Source of all values: a machine-learned model estimating the named method's output, not calculations or measurements. Some random noise has been added.

If ML-estimated r2SCAN is used for the NiAl(110)/TiO2-ended cubic perovskite-type SrTiO3(001) interface with 6.6e14 atoms/cm² of Cl (remark: not checked against measurements), the resulting work of separation (relaxed, with the impurity staying on whichever surface gives the lower energy) is about 0.3 J/m².
For reference, the ML-estimated HSE06 pair stabilization energy (energy saved by combining two neutral defects into a neutral complex) for a single Re atom replacing B in the first coordination shell of W occupying one B site in BAs (F-43m) is 0.4 eV.
For a complex of a single Ta atom replacing Ga and a single Se atom replacing P at nearest-neighbour separation in GaP (remark: all defects neutral), the pairwise binding energy at the ML-estimated HSE06 level of theory is 0.1 eV.
For the defect-defect binding energy of a defect pair in SiGe (F-43m) with an extra Ag atom between lattice sites next to one Cd atom in place of a host Ge atom (remark: all defects neutral), ML-estimated HSE06 yields 1.78 eV.
The binding energy (energy released when two neutral defects form a neutral pair) obtained with ML-estimated HSE06 for the Ta interstitial in the first coordination shell of an extra Cr atom between lattice sites in silicon is 1.1 eV.
Applied to a pair of adjacent defects in ZnTe comprising the O-on-Te substitution and S at a site normally held by Te, ML-estimated HSE06 gives the neutral complex binding energy as 0.5 eV.
With exchange and correlation described by ML-estimated HSE06, the defect binding energy (pair and separate parts all uncharged, positive means bound) for the Li_i defect with an interstitial Pt atom as its nearest neighbour in Ge is about 1.06 eV.
Entry for one Ga atom in place of a host Si atom located at the SiGe3(001)/amorphous Y0.9Hf0.1O1.55 boundary (remark: an idealized interface; a learned potential made the glass): ML-estimated r2SCAN dopant segregation energy (positive if the dopant prefers the semiconductor interior to every interface site) = about -0.20 eV.
The ML-estimated r2SCAN+rVV10 prediction for the work of separation (relaxed separated slabs minus the joined interface, per unit area, with the impurity on its preferred side) of Mo(110) in contact with anti-anatase-type Mo2N(001) across an interface containing C at 3/4 monolayer coverage (remark: this method has passed no lab check, and failed one on pairs that react) is about 2.9 J/m2.
Using ML-estimated r2SCAN, we find that the best-site segregation energy (interface minus semiconductor interior) for H at an interstitial site at the junction of Os and Si(001) (remark: an idealized interface) is about -1.8 eV.
At the ML-estimated HSE06 level, the interstitial detachment energy (cost of moving the added interstitial far from the cluster, all species neutral) for the Cl interstitial held at the dopant-decorated vacancy Be2V in silicon is 5.0 eV.
In the ML-estimated r2SCAN+rVV10 description of Au(111) on O-ended delafossite-type PtCoO2(0001) with 1.0e15 F atoms per square centimetre trapped beneath the film (remark: this method has passed no lab check, and failed one on pairs that react), the interfacial work of separation (both surfaces relaxed, impurity retained by the one that binds it more strongly) is 0.84 J/m².
With exchange and correlation described by ML-estimated HSE06, the binding energy (cost of moving the two defects far apart, all species neutral) for Se at a site normally held by As directly beside an extra Na atom between lattice sites in BAs is 0.5 eV.
The ML-estimated r2SCAN number for the interface segregation energy (referenced to the dopant inside the semiconductor, negative if the best interface site attracts it) of Sn at a site normally held by Ge sitting between the TiSi2 film and the Ge(001) surface (remark: an idealized interface) is -0.6 eV.
Modelling the Cu_i defect with an interstitial vanadium atom as its nearest neighbour in CaF2 (Fm-3m) with ML-estimated HSE06, one finds that the pair binding energy (energy of the isolated neutral defects minus that of the neutral pair) is about -0.40 eV.
For a system consisting of an extra Mn atom between lattice sites in the interfacial region of LaCu2 (relaxed from COD 1524225)/Si(111) (remark: an idealized interface), the ML-estimated r2SCAN bulk-to-interface transfer energy (dopant energy at the best interface site minus that in the semiconductor) is -1.2 eV.
